Estimated by a model fitted to DFT

## rhombohedral HgIn(10-14) on a tetragonal MnPd(101) substrate
surrogate r2SCAN+rVV10 results
work of separation: 2.23 J m-2

## MgCu2-type YNi2(111) on a bcc Cs(100) substrate
surrogate r2SCAN+rVV10 results
work of separation: 0.76 J m-2

## hexagonal YSi2(11-20) on a cubic Ir(100) substrate
surrogate r2SCAN+rVV10 results
work of separation: 4.65 J m-2

## cubic PdCu3(110) on a cubic InSb(110) substrate
surrogate r2SCAN+rVV10 results
remark: this method failed a lab check: work of separation
work of separation: 2.25 J m-2

## trigonal Pr2O2S(01-11) on a hexagonal AlN(10-10) substrate
surrogate r2SCAN+rVV10 results
work of separation: 1.41 J m-2

## cubic Mo3Ge(100) on a cubic antiperovskite K3OI(100) substrate
surrogate r2SCAN+rVV10 results
remark: this method failed a lab check: work of separation
work of separation: 1.59 J m-2

## tetragonal W2B(001) on an orthorhombic RuGa2(001) substrate
surrogate r2SCAN+rVV10 results
remark: this method failed a lab check: work of separation
work of separation: 4.58 J m-2

## hexagonal MgTe(10-10) on a TiO2(110) (P42/mnm) substrate
surrogate r2SCAN+rVV10 results
work of separation: 0.59 J m-2

## β-Co(111) on a CrB-type NiB(010) substrate
surrogate r2SCAN+rVV10 results
work of separation: 3.78 J m-2

## tetragonal TiSb2(101) on a tetragonal PdHg(111) substrate
surrogate r2SCAN+rVV10 results
work of separation: 2.05 J m-2

## tetragonal Ti5Te4(100) on a fluorite-type PtIn2(110) substrate
surrogate r2SCAN+rVV10 results
work of separation: 0.7 J m-2

## hexagonal Al5C3N(0001) on a rhombohedral GeTe(11-20) substrate
surrogate r2SCAN+rVV10 results
work of separation: 0.5 J m-2

## hexagonal HfB2(0001) on a monoclinic Nb2O5(100) substrate
surrogate r2SCAN+rVV10 results
remark: this method failed a lab check: work of separation
work of separation: 3.53 J m-2

## MgCu2-type YNi2(110) on a Mn5Si3-type Ti5Si3(10-10) substrate
surrogate r2SCAN+rVV10 results
work of separation: 4.1 J m-2

## P6/mmm VB2(10-12) on Fm-3m KBr(100)
surrogate r2SCAN+rVV10 results
remark: this method failed a lab check: work of separation
work of separation: 0.72 J m-2

## NaCl-type TbN(100) on a cubic GaP(100) substrate
surrogate r2SCAN+rVV10 results
work of separation: 1.35 J m-2

## orthorhombic Nb2B3(010) on an orthorhombic IrGe(101) substrate
surrogate r2SCAN+rVV10 results
work of separation: 4.29 J m-2

## tetragonal Sn(110) on a hexagonal NaO(10-10) substrate
surrogate r2SCAN+rVV10 results
remark: this method failed a lab check: work of separation
work of separation: 0.88 J m-2

## B3 BeTe(110) on an orthorhombic perovskite YScO3(110) substrate
surrogate r2SCAN+rVV10 results
work of separation: 0.43 J m-2

## P63/mmc Pt2Si3(0001) on Fm-3m BaSe(100)
surrogate r2SCAN+rVV10 results
remark: this method failed a lab check: work of separation
work of separation: 1.05 J m-2

## hexagonal Nb3Se4(10-10) on a cubic C(110) substrate
surrogate r2SCAN+rVV10 results
remark: this method failed a lab check: work of separation
work of separation: 2.12 J m-2

## P6/mmm LaGa2(10-12) on P6/mmm AlB2(10-12)
surrogate r2SCAN+rVV10 results
work of separation: 2.24 J m-2

## D03 LaMg3(110) on a MgCu2-type NdPt2(110) substrate
surrogate r2SCAN+rVV10 results
work of separation: 2.95 J m-2

## F-43m GaP(100) on R-3 La4Ti3O12(10-14)
surrogate r2SCAN+rVV10 results
work of separation: 1.34 J m-2